All results below come from a machine-learned surrogate that estimates what the named method would give; none is a calculation or measurement. Some random noise has been added.

Within the ML-estimated r2SCAN approximation, the dopant segregation energy for an interstitial manganese atom at the interface of silicon(100) with an overlayer of potassium (bcc) (remark: an idealized interface) takes the value about -1.17 eV.
The table lists the ML-estimated HSE06 pairing energy (positive if bound) for neutral defects for the copper-antimony pair (Cuᵢ–Sb_Si) in diamond cubic Si as about 0.29 eV.
Method: ML-estimated r²SCAN+rVV10; property: relaxed film-substrate work of separation; structure: copper(111) in contact with tantalum hemicarbide (01-12) (anti-CdI2 type) across an interface containing 5.9 atoms/nm² of sulfur (remark: this method has passed no lab check, and failed one on pairs that react); value: 1.36 J/m^2.
Estimated incremental binding energy (separate cluster and interstitial minus the combined complex, all neutral) for a single manganese interstitial added to the vacancy-dopant cluster Al3V in germanium (Ge) (ML-estimated HSE06): about 2.9 eV.
For the binding energy (positive = bound) for neutral defects for a phosphorus substitutional on oxygen complexed with cobalt at an interstitial site in cubic Y2O3, the ML-estimated HSE06 value is 4.52 eV.
According to ML-estimated HSE06, the interstitial binding energy (relative to the existing neutral cluster and a distant neutral interstitial, positive if bound) for the defect in diamond cubic Si (Fd-3m, No. 227) made by adding the Cl_i defect to the dopant-decorated vacancy GeV equals 3.7 eV.
The relaxed separation work for the titanium nitride (001)/TaN-terminated ditantalum nitride (-12-11) (ε-Fe2N type) boundary decorated with boron at a coverage of 0.08 ML (remark: not checked against measurements), according to ML-estimated r2SCAN, is about 2.6 J/m^2.
